# ML estimates for possibly hypothetical materials (not calculations)

Formula	Space group	Case	Theory	Remark	Result
Ni6BSe2	I4/mmm, no. 139	-	ML-r²SCAN	-	enthalpy of formation -0.2 eV atom⁻¹
amorphous As61Al39 oxynitride with 26% N	-	-	ML-r2SCAN+rVV10	a learned potential made the glass	formation energy per atom (E_form) -1.8 eV atom⁻¹
NbPd3/Ga2AsP(001) Schottky contact	-	-	ML-r2SCAN with HSE06 band edges	this method failed a lab check	Schottky barrier Φn 1.0 eV
ErS/GaP(001) Schottky contact	-	-	ML-r²SCAN	-	interfacial energy σ 0.3 J m⁻²
SrSi	Cmcm	-	ML-HSE06	-	predicted bandgap 0.0 eV
PtPdNi6	Fm-3m, no. 225	-	ML-r²SCAN	-	predicted bandgap 0.0 eV
aluminum containing dissolved zinc at 800 kelvin	-	-	ML-r²SCAN	-	Gibbs free energy of grain boundary segregation -0.2 eV
GaBeSiP3	C2, no. 5	(001)-oriented surface, from the bulk band edges	ML-r²SCAN	-	valence band maximum below the vacuum level 5.3 eV
UNaRbTeCl2O6	Imm2, no. 44	-	ML-TASK	-	predicted bandgap 2.6 eV
I23 Bi12GeO20(100) covered by Fm-3m Tl2PtCl6(100)	-	-	ML-r2SCAN+rVV10 with HSE06 band edges	-	valence band discontinuity ΔEv (positive if higher in Tl2PtCl6) -0.3 eV
Pt4RhFe4B	P1, no. 1	-	ML-r²SCAN	-	ωp 3.6 eV
interface of GaAs0.4375P0.4375Sb0.125 with InGaAs (25% In), coherently strained to (001)-oriented InP	-	-	ML-HSE06 + spin-orbit coupling	this method failed a lab check	conduction band discontinuity ΔEc (positive if higher in In0.25Ga0.75As) -0.4 eV
Ba2Si3O8	P2_1, no. 4	B at the Si position, in the growth that favours it most	ML-r2SCAN with HSE06 band edges	further charges may be stable	energy of defect formation with the Fermi level at the gap centre 0.7 eV
LiSi2N3	Cmc2_1, no. 36	-	ML-r²SCAN	without LO-TO splitting	highest-frequency Γ mode without LO–TO splitting 1053 1/cm
Bi2Ag3Na3	R-3m, no. 166	temperature: 300	ML-r²SCAN	-	average LTC at 300 K excluding isotope scattering, from r2SCAN Boltzmann transport calculations 0.6 W/(m K)
InPtBa2	Cm, no. 8	-	ML-r2SCAN+rVV10	-	ωp 2.6 eV
Ge0.07Te0.66Se0.27 glass	-	-	ML-r2SCAN+rVV10	a learned potential made the glass	elastic modulus 18 GPa
Zr0.52Ti0.48 glass	-	-	ML-r²SCAN	a learned potential made the glass	formation energy per atom (E_form) 0.1 eV atom⁻¹
ordered MgTe0.25S0.75	Pmn2_1, no. 31	-	ML-HSE06	-	predicted bandgap 3.8 eV
BaAs2O6	C2/c, no. 15	C at the As position	ML-HSE06	further charges may be stable	(0/-) defect level above the top of the valence band 1.6 eV
Cs2ThCl6	P-3m1	-	ML-r2SCAN and r2SCAN+rVV10	-	static dielectric constant κ 7
silicon-nitrogen-hydrogen glass (70 at.% Si, 21 at.% N and 9 at.% H, density 2.318 g/cm³)	-	-	ML-r2SCAN+rVV10	a learned potential made the glass	formation energy per atom (E_form) -0.2 eV atom⁻¹
monolayer InSe on Rh(110)	-	-	ML-r2SCAN+rVV10 with HSE06 band edges	this method failed a lab check	Schottky barrier Φn 0.7 eV
amorphous Si15Ga7As8Se70	-	-	ML-r2SCAN+D3	a learned potential made the glass	predicted electronic band gap ignoring tail states 1.8 eV
CeSc2YbS6	C2/m, no. 12	-	ML-r2SCAN+rVV10	-	enthalpy of formation -2.2 eV atom⁻¹
KHF2	I4/mcm, no. 140	Y at the K position, in the growth that favours it most	ML-r2SCAN with HSE06 band edges	further charges may be stable	energy of defect formation with the Fermi level at the gap centre 1.5 eV
Co13Fe13Ga2	I4/mmm, no. 139	pair of Fe_Co and Co_Fe antisite defects, charge: 0	ML-r²SCAN	-	E_f (close antisite pair) 0.1 eV
Sc2AlO4	P4/mmm	(113) surface	ML-r²SCAN	-	surface energy σ 1.2 J m⁻²
LaYCO	P63mc	(10-10) surface, from the bulk band edges	ML-HSE06	-	valence band maximum below the vacuum level 2.9 eV
GaAlCa3O6	P2_13, no. 198	-	ML-r2SCANh	-	static dielectric constant κ 14
FeSrGe	P4/nmm, no. 129	(001)-oriented surface	ML-r²SCAN	-	ΔE_H2O* (r2SCAN) -0.6 eV
1L-MoSSe (Se side down) on a TaN(110) electrode	-	-	ML-r2SCAN+rVV10 with HSE06 band edges	this method failed a lab check	Schottky barrier Φn 0.6 eV